Surrogate-model predictions

Crystal & Method & Remark & Work of separation W$_{sep}$ [J/m^2] \\
\hline
cubic CoSi(100) covered by cubic LaMg(100) & ML-r2SCAN+rVV10 & - & 2.93 \\
Fd-3m LuRh2(100) on I4/mcm Hf2Si(101) & ML-r2SCAN+rVV10 & - & 4.23 \\
hcp Tl(10$\bar{1}$0) covered by hexagonal MoN(10$\bar{1}$0) & ML-r2SCAN+rVV10 & - & 1.39 \\
Pm-3m MgPd(111) on I4/m Hf5Te4(110) & ML-r2SCAN+rVV10 & - & 1.74 \\
Pm-3m YbIn(100) on Fm-3m SrS(100) & ML-r2SCAN+rVV10 & this method failed a lab check: work of separation & 0.7 \\
hexagonal Na$_3$As(10$\bar{1}$0) covered by rhombohedral Ga$_2$O$_3$(0001) & ML-r2SCAN+rVV10 & - & 1.83 \\
P6/mmm LaGa2(10-11) on I-42d CuInSe2(110) & ML-r2SCAN+rVV10 & this method failed a lab check: work of separation & 1.34 \\
antiperovskite Ti$_3$AlN(110) covered by hexagonal MnSb(10$\bar{1}$0) & ML-r2SCAN+rVV10 & - & 3.05 \\
Pm-3m Cu3Au(111) on R-3m Bi(0001) & ML-r2SCAN+rVV10 & - & 1.14 \\
orthorhombic MoO$_3$(100) covered by orthorhombic ZnGeN$_2$(010) & ML-r2SCAN+rVV10 & - & 0.82 \\
P-4m2 InGaAs2(100) [zincblende (110)] on Pa-3 RuSe2(100) & ML-r2SCAN+rVV10 & - & 1.1 \\
cubic NaBr(110) covered by orthorhombic BaPd(010) & ML-r2SCAN+rVV10 & this method failed a lab check: work of separation & 0.35 \\
R-3m Bi(01-12) on Pnna GeAsSe(001) & ML-r2SCAN+rVV10 & this method failed a lab check: work of separation & 0.27 \\
cubic LaPt$_2$(100) covered by cubic HfRu(110) & ML-r2SCAN+rVV10 & - & 3.55 \\
η′-Cu$_6$Sn$_5$(100) covered by trigonal TiTe$_2$(0001) & ML-r2SCAN+rVV10 & - & 0.6 \\
Pnma Cr3C2(101) on P63/mmc Sm(0001) & ML-r2SCAN+rVV10 & - & 3.63 \\
P31c Si3N4(10-10) on I4mm BaSrTi2O6(100) [perovskite (110)] & ML-r2SCAN+rVV10 & - & 2.42 \\
orthorhombic In$_4$Te$_3$(010) covered by bcc W(100) & ML-r2SCAN+rVV10 & this method failed a lab check: work of separation & 1.62 \\
zircon-type HfSiO$_4$(101) covered by cubic TbNiSb(110) & ML-r2SCAN+rVV10 & - & 1.84 \\
SiO$_2$(001) [P4$_3$2$_1$2] covered by cubic CuCl(100) & ML-r2SCAN+rVV10 & - & 1.98 \\
cubic TaN(100) covered by cubic La(111) & ML-r2SCAN+rVV10 & - & 2.46 \\
R32 Ni3S2(21-31) on Pm-3m YbIn(111) & ML-r2SCAN+rVV10 & - & 1.9 \\
R-3m B6As(10-11) on F-43m CdS(110) & ML-r2SCAN+rVV10 & - & 1.7 \\
V(110) on a MoSi$_2$(110) substrate & ML-r2SCAN+rVV10 & this method has passed no lab check, and failed one on pairs that react & 4.9 \\
tetragonal BaHI(001) covered by tetragonal WO$_3$(001) & ML-r2SCAN+rVV10 & - & 0.18 \\
cubic SrTiO$_3$(100) covered by tetragonal Mo$_2$B(001) & ML-r2SCAN+rVV10 & this method failed a lab check: work of separation & 3.3 \\
P-6m2 TaN(10-11) on Pmmn RuB2(110) & ML-r2SCAN+rVV10 & - & 4.76 \\
Pmn21 Ag3PS4(100) on I41/a ZrGeO4(112) & ML-r2SCAN+rVV10 & - & 0.78 \\
P63/mcm Hf5Si3(0001) on Fm-3m Ac(100) & ML-r2SCAN+rVV10 & - & 2.46 \\
rhombohedral KLaTe$_2$(01$\bar{1}$2) covered by orthorhombic Si$_2$N$_2$O(010) & ML-r2SCAN+rVV10 & - & 1.47 \\
cubic ZnS(110) covered by tetragonal Mo$_2$B(001) & ML-r2SCAN+rVV10 & this method failed a lab check: work of separation & 2.58 \\
P4/mmm TiAl(001) on I4/mmm NbGa3(112) & ML-r2SCAN+rVV10 & - & 3.93 \\